Surrogate-model predictions

With surrogate r²SCAN+rVV10, we obtain for Mo<sub>2</sub>C(111) (Pbcn) covered by Na(110) (Im-3m) a work of separation of 1.47 J/m². Calculations on Hf<sub>3</sub>AlN(001) (Cmcm) covered by Nb(100) (Im-3m) with surrogate r²SCAN+rVV10 yield a work of separation of 3.96 J/m². With surrogate r²SCAN+rVV10, we obtain for PbTe(100) (Fm-3m) covered by ErAs(100) (Fm-3m) (remark: this method failed a lab check: work of separation) a work of separation of 0.62 J/m². With surrogate r²SCAN+rVV10, we obtain for NiAl(110) on CeO2(111) (fluorite structure) (remark: this method failed a lab check: a work of adhesion's change between two substrates) a work of separation of 1.56 J/m². With surrogate r²SCAN+rVV10, we obtain for WS<sub>2</sub>(0001) (P6<sub>3</sub>/mmc) covered by YPt<sub>2</sub>(110) (Fd-3m) (remark: this method failed a lab check: work of separation) a work of separation of 1.34 J/m². With surrogate r²SCAN+rVV10, we obtain for BaZrO<sub>3</sub>(110) (Pm-3m) covered by CuAu<sub>3</sub>(100) (Pm-3m) (remark: this method failed a lab check: work of separation) a work of separation of 1.18 J/m². Calculations on P63/mmc ZrNi3(10-10) on P312 SrGeTeO6(0001) with surrogate r²SCAN+rVV10 (remark: this method failed a lab check: work of separation) yield a work of separation of 1.35 J/m². Calculations on P21/m TiS3(001) on P-3m1 Ba3MgNb2O9(11-20) with surrogate r²SCAN+rVV10 yield a work of separation of 0.4 J/m².